Estimates for ideal, clean interfaces

ErMg (100) [Pm-3m] on a Zr₃O (10-11) [R-3c] substrate by estimated r2SCAN+rVV10 → work of separation 2.61 J/m²
TbMg (111) [Pm-3m] on a Pd₁₃Te₃ (111) [Fd-3m] substrate by estimated r2SCAN+rVV10 → work of separation 3.91 J/m²
B₁₃C₂ (0001) [R-3m] on a ZrRh₃ (111) [Pm-3m] substrate by estimated r2SCAN+rVV10 → work of separation 5.57 J/m²
P63/mmc Ta3AlC2(0001) on P63/mmc Ti3AlC2(0001) by estimated r2SCAN+rVV10 → work of separation 5.4 J/m²
P63/mmc AgAlO2(10-10) on F-43m TiPtGe(100) by estimated r2SCAN+rVV10 → work of separation 1.4 J/m²
Al (111) [Fm-3m] on a BiGaO₃ (100) [Pcca] substrate by estimated r2SCAN+rVV10 (remark: this method failed a lab check: work of separation) → work of separation 1.95 J/m²
ZrW₂ (110) [Fd-3m] on a Th (111) [Fm-3m] substrate by estimated r2SCAN+rVV10 → work of separation 3.53 J/m²
I4/mcm CuAl2(211) on P-6m2 GaSe(0001) by estimated r2SCAN+rVV10 (remark: this method failed a lab check: work of separation) → work of separation 0.43 J/m²
Na (110) [Im-3m] on a TiGa₃ (112) [I4/mmm] substrate by estimated r2SCAN+rVV10 → work of separation 1.09 J/m²
TiO (20-1) [C2/m] on a NiSb₂ (010) [Pnnm] substrate by estimated r2SCAN+rVV10 → work of separation 1.61 J/m²
I4/m Ba2CaWO6(112) on Pnma LaYO3(100) by estimated r2SCAN+rVV10 → work of separation 2.29 J/m²
Pm-3m PrCd(110) on C2/m Sr2Ru3O10(100) by estimated r2SCAN+rVV10 → work of separation 3.8 J/m²
LaZn (110) [Pm-3m] on a NdPt₂ (110) [Fd-3m] substrate by estimated r2SCAN+rVV10 → work of separation 2.97 J/m²
Nb₃Si₂ (100) [P4/mbm] on a CrO₂ (100) [P4₂/mnm] substrate by estimated r2SCAN+rVV10 → work of separation 3.35 J/m²
Bi₄O₇ (010) [P-1] on a KTbS₂ (0001) [R-3m] substrate by estimated r2SCAN+rVV10 → work of separation 0.95 J/m²
Mg(0001) on Ti-ended Ti2SnC(0001) (211 MAX structure) by estimated r2SCAN+rVV10 (remark: this method has passed no lab check, and failed one on pairs that react) → work of separation 2.56 J/m²
SrPd₅ (11-21) [P6/mmm] on a NiS (11-20) [R3m] substrate by estimated r2SCAN+rVV10 → work of separation 2.08 J/m²
TiAl₃ (112) [I4/mmm] on a Zr (10-10) [P6₃/mmc] substrate by estimated r2SCAN+rVV10 → work of separation 3.35 J/m²
CuInS₂ (101) [I-42d] on a MgBr₂ (0001) [P-3m1] substrate by estimated r2SCAN+rVV10 → work of separation 0.17 J/m²
Co₂Si (001) [Pnma] on a BaNiO₃ (10-10) [P6₃/mmc] substrate by estimated r2SCAN+rVV10 (remark: this method failed a lab check: work of separation) → work of separation 0.9 J/m²
Pd (111) [Fm-3m] on a Ca₂Ta₂O₇ (100) [Fd-3m] substrate by estimated r2SCAN+rVV10 (remark: this method failed a lab check: work of separation) → work of separation 0.96 J/m²
LiPd (0001) [P-6m2] on a Pb (110) [Fm-3m] substrate by estimated r2SCAN+rVV10 → work of separation 2.03 J/m²
TiGa₃ (001) [I4/mmm] on a CaWO₄ (101) [I4₁/a] substrate by estimated r2SCAN+rVV10 (remark: this method failed a lab check: work of separation) → work of separation 0.78 J/m²
F-43m HfPdSn(100) on Pa-3 RuTe2(100) by estimated r2SCAN+rVV10 → work of separation 2.05 J/m²